compound, symmetry, system, theory, remark, charge-state transition level (-1/0) referenced to the VBM [eV]
DyOF, R-3m, Nb on Dy's site, ML-r²SCAN with HSE06 band edges, further charges may be stable; 4f levels left out, 5.49
BeZnGe2As4, I-4, vacancy on the arsenic sublattice, ML-r²SCAN with HSE06 band edges, further charges may be stable, 0.44
MgGeP2, I-42d, N on P's site, ML-hybrid DFT (HSE06), further charges may be stable, 2.10
HgBeS2, Pna21, Ni on Hg's site, ML-r²SCAN with HSE06 band edges, further charges may be stable, 2.02
CdAlPSe, R3m, cadmium antisite on the aluminum site, ML-r²SCAN+rVV10 with HSE06 band edges, further charges may be stable, 0.29
ordered Si0.125SnGe0.875S3, P21/c, tin interstitial, ML-hybrid DFT (HSE06), further charges may be stable, 1.68
Li2O2 (lithium peroxide), P63/mmc, fluorine on the oxygen site, ML-r²SCAN with HSE06 band edges, further charges may be stable, 1.66
Ba2Sc2O5, C2/m, vacancy on the barium sublattice, ML-r²SCAN with HSE06 band edges, further charges may be stable, 0.84
Cs5Pt2Te4F9, Immm, Cs vacancy, ML-r²SCAN+rVV10 with HSE06 band edges, further charges may be stable, 0.41
Sr2Bi2O5, P21/m, Li on Sr's site, ML-hybrid DFT (HSE06), further charges may be stable, 0.84
SrIn2S4, Fddd, N on S's site, ML-hybrid DFT (HSE06), further charges may be stable, 1.23
Y2Sc4Te9, P-3c1, tellurium antisite on the yttrium site, ML-DD-RSH-CAM, further charges may be stable, 0.54
IrSbSe, P213, nitrogen on the selenium site, ML-r²SCAN with HSE06 band edges, further charges may be stable, 0.74
MnNBr3, C2/m, selenium on the bromine site, ML-hybrid DFT (HSE06), further charges may be stable, 1.30
Ga2O3 (gallium(III) oxide), R-3c, beryllium on the gallium site, ML-r²SCAN with HSE06 band edges, further charges may be stable, 1.33
CaTi2Be3O8, P-1, lithium on the beryllium site, ML-DFT (r2SCAN), further charges may be stable, 1.11
PdSO3 (palladium sulfite), R3, nitrogen on the oxygen site, ML-DD-RSH-CAM, further charges may be stable, 2.47
MgAl2SiO6, Pnma, oxygen interstitial, ML-r²SCAN with HSE06 band edges, further charges may be stable, 3.62
ZnNbF6, P21, Nb vacancy, ML-r²SCAN with HSE06 band edges, further charges may be stable, 1.42
SrO2 (strontium peroxide), C2/c, fluorine on the oxygen site, ML-r²SCAN with HSE06 band edges, further charges may be stable, 1.71
ordered In0.25Ga0.75As, I-42m, magnesium on the gallium site, ML-r²SCAN with HSE06 band edges, further charges may be stable, 0.02
ordered Zn0.25Mg0.75Se, P-43m, iron on the zinc site, ML-r²SCAN with HSE06 band edges, further charges may be stable, 3.29
CsHoZnTe3, Cmcm, Mn on Ho's site, ML-r²SCAN+rVV10 with HSE06 band edges, further charges may be stable; 4f levels left out, 0.41
GdYCu2O4, P-3m1, Ni on Gd's site, ML-r²SCAN with HSE06 band edges, further charges may be stable, 1.19